Estimates for ideal, clean interfaces

compound; method; remark; result
K-ended KMgF3 (001) (cubic perovskite type)/Pd (111) interface; estimated r2SCAN+rVV10; this method failed a lab check: a work of adhesion's change between two substrates; interface separation energy 0.4 J m⁻²
Al (100) [Fm-3m]/CeO2 (110) [Fm-3m] stack; estimated r2SCAN+rVV10; this method failed a lab check: work of separation; work of separation per unit area 1.5 J m⁻²
AuZn (111) [Pm-3m]/CdSe (0001)A [P63mc] stack; estimated r2SCAN+rVV10; this method failed a lab check: work of separation; work of separation per unit area 1.1 J m⁻²
Cmcm VB(010) on I4/mmm Ba2SnO4(001); estimated r2SCAN+rVV10; this method failed a lab check: work of separation; work of separation per unit area 1.6 J m⁻²